Values estimated by a neural network for real and hypothetical materials (not simulated directly)

Zr4NiGa3 (space group Pmm2, no. 25) by ML-r2SCAN → Poisson ratio 0.294
YAg2InS4 (space group P-3m1) by ML-r2SCAN → Poisson ratio 0.411
Zr28NbZn7Cu11 (space group Immm, no. 71) by ML-r2SCAN → Poisson ratio 0.330
Y2Ni2GeSi (space group P-6m2, no. 187) by ML-r2SCAN → Poisson ratio 0.325
PdCrF6 (space group P-1, no. 2) by ML-r2SCAN+U+rVV10 → Poisson ratio 0.221
AuHgAsSe2 (space group Cmc21) by ML-r2SCAN → Poisson ratio 0.346
KPd13 (space group Fm-3c) by ML-r2SCAN → Poisson ratio 0.350
Rh3AgAs4 (space group P21/c, no. 14) by ML-r2SCAN → Poisson ratio 0.334